According to ML-r2SCAN, a SiMg gate on amorphous Al2O3 (remark: a learned potential made the glass) has an unrelaxed work of adhesion of 1.94 J/m².
At the ML-r2SCAN level, an InSi3 gate on amorphous ZrO2 (remark: a learned potential made the glass) shows an unrelaxed work of adhesion of 1.44 J/m².
According to ML-r2SCAN, Ta3Ru on amorphous ZrO2 (remark: a learned potential made the glass) has an unrelaxed work of adhesion of 3.58 J/m².
At the ML-r2SCAN level, a crystalline Ti3ZrC4 gate on amorphous ZrO2 (remark: a learned potential made the glass) shows an unrelaxed work of adhesion of 2.10 J/m².